# Machine-learning estimates for materials that may not exist

Calculations on Y2CuAu7F29 (P21/c) with ML-r²SCAN yield an elastic tensor component C66 of 18.6 GPa. With ML-r²SCAN, we obtain for Cu2C3Se2 (#11) an elastic tensor component C66 of 41.6 GPa. With ML-r²SCAN, we obtain for Ga14ZnSi (#38) an elastic tensor component C66 of 13.1 GPa. Calculations on BiRhBa2N (#123) with ML-r²SCAN yield an elastic tensor component C66 of 15.9 GPa.